Rough figures, taken from calculations and perturbed at random

approximate HSE06 gives the C$_{O}$-N$_{O}$ complex in alpha-Al$_2$O$_3$ an E$_b$ for neutral pair from neutral constituents (positive = bound) of 2.06 eV.

approximate r2SCAN gives vacancy-assisted diffusion of substitutional Zn on B sites in zinc-blende BN (4- charge state) (remark: The guest and the vacancy have formal charges of one sign, so they may repel, and be kept together only by the definition) a 3D migration barrier of 3.31 eV.

approximate HSE06 predicts that S on O's site next to Sc on Hf's site in monoclinic HfO2 in P21/c (remark: S_O–Sc_Hf(+5) may not be converged; a level of S_O–Sc_Hf may be missing) has a (5+/3+) defect level above the top of the valence band of 1.1 eV.

approximate HSE06 gives the Li$_{Al}$-Y$_{Al}$ complex in 2H-AlN an E$_b$ for neutral pair from neutral constituents (positive = bound) of -0.54 eV.

approximate HSE06 predicts that the F$_{O}$-Y$_{Zr}$ complex in monoclinic ZrO$_2$ in P2$_1$/c has an E$_b$ for (F$_{O}$–Y$_{Zr}$)$^{+}$ from F$_{O}^{+}$ + Y$_{Zr}^{0}$ (positive = bound) of 0.13 eV.

approximate HSE06 predicts that the C$_{O}$-Mg$_{Ga}$ complex in β-Ga$_2$O$_3$ has an E$_b$ for (C$_{O}$–Mg$_{Ga}$)$^{0}$ from C$_{O}^{+}$ + Mg$_{Ga}^{-}$ (positive = bound) of 0.25 eV.

approximate HSE06 gives the B$_{C}$-Ga$_{Si}$ complex in 4H-SiC a (-/2-) defect level above the top of the valence band of 1.84 eV.

approximate HSE06 gives the Cl$_{S}$-H$_{i}$ complex in 2H-MoS$_2$ an E$_b$ for (Cl$_{S}$–H$_{i}$)$^{2+}$ from Cl$_{S}^{+}$ + H$_{i}^{+}$ (positive = bound) of -0.14 eV.